Estimates for ideal, clean interfaces

{"formula": "Fm-3m Rh2P(111) on P63/mmc Ta2GaC(0001)", "xc": "ML-predicted r2SCAN+rVV10", "work of separation [J/m²]": 4.5}
{"formula": "ferroelectric orthorhombic HfO2 (110)/rhombohedral BaSnF6 (01-12) stack", "xc": "ML-predicted r2SCAN+rVV10", "work of separation [J/m²]": 1.9}
{"formula": "cubic RuS2 (100)/orthorhombic Sr2Sn (001) stack", "xc": "ML-predicted r2SCAN+rVV10", "work of separation [J/m²]": 1.2}
{"formula": "P63/mmc Ti2AlC(0001) on P41212 SiO2(001)", "xc": "ML-predicted r2SCAN+rVV10", "remark": "this method failed a lab check: work of separation", "work of separation [J/m²]": 3}
{"formula": "Im-3m V(110) on I41/amd HfSiO4(100)", "xc": "ML-predicted r2SCAN+rVV10", "remark": "this method failed a lab check: work of separation", "work of separation [J/m²]": 1.7}
{"formula": "cubic ScPd3 (111)/B2 NdHg (111) stack", "xc": "ML-predicted r2SCAN+rVV10", "work of separation [J/m²]": 2.8}
{"formula": "Pnma YCuS2(100) on I41/amd LuVO4(110)", "xc": "ML-predicted r2SCAN+rVV10", "work of separation [J/m²]": 0.7}
{"formula": "cubic Ca (100)/tetragonal NbPd3 (112) stack", "xc": "ML-predicted r2SCAN+rVV10", "work of separation [J/m²]": 2.3}